Estimated by a model fitted to DFT

compound  case  theory  remark  -7/-8 ionization level above the VBM [eV]
ferroelectric orthorhombic HfO2  Ta substituting for Hf paired with Ni occupying one Hf site at nearest-neighbour distance  ML-estimated HSE06  shallow levels aren't counted  5.89